Machine-learning estimates, not calculations

monoclinic ZrO2 (P21/c), 1NN complex of one W atom in place of a host Zr atom with B at a site normally held by Zr by ML-predicted HSE06 (remark: shallow levels aren't counted) -> transition level above valence band (+1/0) 3.31 eV
GeO2 (P42/mnm), migration of interstitial carbon, rutile, charge 0 by ML-r2SCAN -> migration enthalpy 1.69 eV
SiGe, ordered as zinc blende (the real alloy is random), single Sr atom replacing Ge immediately neighbouring Sr substituting for Ge by ML-estimated HSE06 -> binding energy of the complex formed via Sr_Ge(0) + Sr_Ge(+1) → Sr_Ge–Sr_Ge(+1) 1.26 eV
zinc-blende ZnS, interstitial Ga atoms, q = +3 by ML-predicted r2SCAN -> long-range migration barrier 1.36 eV
wurtzite GaN (P63mc), molybdenum replacing a gallium atom paired with a zirconium atom occupying a gallium site by surrogate HSE06 (remark: shallow levels aren't counted) -> +2/+1 thermodynamic level (from VBM) 2.02 eV
4H-SiC, complex of B at a C site and a Zn atom occupying a Si site by ML-estimated HSE06 (remark: shallow levels aren't counted) -> location of ε(-1/-2) above the valence band edge 1.79 eV
anatase (TiO2), Hf_Ti substitution next to a vacancy on the O site by estimated HSE06 -> energy lowering upon pairing, Hf_Ti(0) + v_O(+2) → Hf_Ti–v_O(+2) -0.21 eV
A-La2O3, interstitial Na atom adjacent to Si on the La sublattice by estimated HSE06 (remark: shallow levels aren't counted) -> energy of the +2/0 transition below the conduction band bottom 0.77 eV
alpha-quartz SiO2, B_Si-Li_Si complex by surrogate HSE06 -> energy gain upon B_Si(-1) + Li_Si(-2) → B_Si–Li_Si(-3) -0.74 eV
β-Si3N4, Li on the Si sublattice with H at an interstitial site as its nearest neighbour by ML-predicted HSE06 -> binding energy (positive if they attract) (Li_Si(-3) + H_i(-1) → Li_Si–H_i(-4)) -1.09 eV
InGaZnO4 (P2/m), Ca_In-Ti_Ga complex, an ordered alloy by ML-estimated HSE06 -> equilibrium binding energy at the valence band's top -0.01 eV
beta-Ga2O3, one Se atom in place of a host O atom in the first coordination shell of interstitial N by ML-estimated HSE06 -> fixed-charge binding energy (q = +4) -0.95 eV
Si, interstitial W atoms in the 0 charge state, diamond-cubic by surrogate r2SCAN -> migration energy 1.95 eV
alpha-Al2O3 (R-3c), La on Al's site next to Sb on Al's site by estimated HSE06 (remark: shallow levels aren't counted) -> transition level above valence band (0/-2) 6.8 eV
zinc-blende GaAs, P substituting for As and a single Li interstitial on neighbouring sites by ML-estimated HSE06 -> fixed-charge binding energy for P_As(0) + Li_i(+1) → P_As–Li_i(+1) -0.07 eV
Hf0.5Zr0.5O2 in hafnia's polar orthorhombic form, with Hf and Zr in alternate (001) planes, B atom occupying a Zr site paired with a Be interstitial by ML-estimated HSE06 (remark: shallow levels aren't counted) -> +2/+1 level relative to the VBM 0.62 eV
bulk 2H-WS2, nearest-neighbor pair of Si substituting for W and Nb substituting for W by ML-predicted HSE06 -> fixed-charge binding energy (q = -3) -1.04 eV
rhombohedral LaAlO3, Sn at a La site paired with substitutional Zn on the Al sublattice by surrogate HSE06 -> binding energy for Sn_La(+1) + Zn_Al(0) → Sn_La–Zn_Al(+1) 0.35 eV
bulk 2H-MoS2, Se at a site normally held by S paired with the Be-on-Mo substitution at nearest-neighbour distance by surrogate HSE06 -> pair binding energy (Be_Mo(0) + Se_S(0) → Be_Mo–Se_S(0)) 0.29 eV
germanium, extra C atom between lattice sites paired with interstitial N at nearest-neighbour distance by ML-estimated HSE06 -> binding energy (positive if they attract) (Fermi level at the valence band's top) 2.21 eV
monoclinic HfO2 (P21/c), Ba on Hf's site next to P on O's site by ML-estimated HSE06 -> binding energy (positive if they attract) (Ba_Hf(-2) + P_O(+1) → Ba_Hf–P_O(-1)) 1.73 eV
CdTe, La on Cd moving with a neighbouring V_Cd, q = -1, zinc-blende by ML-r2SCAN -> migration enthalpy 1.66 eV
zinc-blende ZnTe, Ge on Zn moving with a neighbouring V_Zn, q = -2 by surrogate r2SCAN -> long-range migration barrier 1.54 eV
wurtzite ZnO, Sn_Zn-C_i pair by ML-estimated HSE06 -> binding energy for E_F pinned at mid-gap -0.31 eV
zircon-type ZrSiO4, Sr_Si-V_Si pair by ML-estimated HSE06 (remark: shallow levels aren't counted) -> ε(-4/-5) referenced to the valence band edge 3.7 eV
AlAs, N_i, q = +1, zinc-blende by estimated r2SCAN -> hopping barrier for long-range diffusion 1.59 eV
bixbyite In2O3, substitutional beryllium on the indium sublattice next to tellurium at an oxygen site by estimated HSE06 -> pair binding energy at total charge -1 1.16 eV
sinoite (Si2N2O), nearest-neighbour pair of Ti substituting for Si and the As-on-Si substitution by surrogate HSE06 -> binding energy (positive if they attract) (As_Si(-1) + Ti_Si(-2) → As_Si–Ti_Si(-3)) -0.6 eV
C54 TiSi2, F on interstitial sites by ML-estimated r2SCAN -> hopping barrier for long-range diffusion 0.83 eV
MgO (Fm-3m), Cd atom at an interstitial site in charge state 0, rock-salt by ML-predicted r2SCAN -> kinetic barrier to long-range diffusion 0.68 eV
wurtzite AlN, complex of a Ga_Al substitution and a Li atom at an interstitial site by surrogate HSE06 -> binding energy (positive if they attract) (Ga_Al(0) + Li_i(-1) → Ga_Al–Li_i(-1)) 0.59 eV
CaF2 (Fm-3m), sodium substituting for calcium paired with a phosphorus atom occupying a fluorine site by ML-estimated HSE06 -> neutral complex dissociation energy 3.76 eV